Estimates, from a fitted model

Columns: ML-estimated C12 [GPa]; ML-estimated formation energy [eV/atom]; ML-estimated modulus of compression [GPa]
Al1.98Ca0.12Fe0.47Ge0.15Mn2.43O12Si2.85 is 110, -2.90, 179
Ho2Zr2O7 is 104, -3.84, 169
CsSbSeO6 is 48.8, -1.41, 52
KCl0.8Br0.2 is 7.3, -2.22, 17.6
Rb4AgPd2Br13 is 14.2, -1.04, 16.9
Ta0.93W0.07 (Im-3m) is 160, -0.02, 204
Mn3Al2Ge3O12 is 119, -2.44, 172
Mo3Sb6.1Te0.9 is 75, -0.15, 112
Fe-Ir compound Fe0.66Ir3.34 is 226, -0.03, 309
Pd5Sn0.75Si0.25Ge2 is 123, -0.56, 149
Sr0.2Pb0.8Br2O6 (Pa-3) is 20.2, -0.36, 26.9
erbium scandium silicide (Er0.25Sc0.75Si0.96) (Fm-3m) is 51, -0.89, 103
rubidium calcium yttrium fluoride (Rb2CaY3F13) is 39.9, -4.11, 63
CuRh is 179, 0.03, 191
Mn0.04Ni0.96H2O2 is 65, -1.15, 56
GeTe0.85S0.15 is 19.8, -0.22, 36.8
La2Na2V2Mo2O13 is 63, -2.70, 90
ZnGa2Bi2Ta2O12 is 93, -2.22, 125
Yb-Sc-W compound YbScW is 42.7, 0.02, 77
SiPtO4 is 93, -1.76, 128
calcium scandium fluoride (CaSc2F8) is 40.8, -4.22, 77
Si7S10 is 11.9, -0.70, 19.7
SmHS is 51, -1.70, 90
Cu-Au compound Cu0.91Au0.09 is 122, -0.02, 148